formula  symmetry  case  method  result
cubic Y2PdGa(110)  Fm-3m, #225  -  an ML model of the study of adsorption in HSE06+D4 (starting from r2SCAN's structures)  OH adsorption energy (HSE06+D4) -2.33 eV
UPt7Au2  C2/m  (11-2) surface  ML-r2SCAN meta-GGA  r²SCAN ΔE_ads(N) -0.45 eV
orthorhombic MnTi3S6(110)  Cmme, #67  -  ML-BEEF-vdW, on RPBE's structures  BEEF-vdW hydrogen adsorption energy E_ads 0.18 eV
AgGa2Ge  Cmcm  (041) surface  ML-RPBE  H adsorption energy (RPBE) 0.27 eV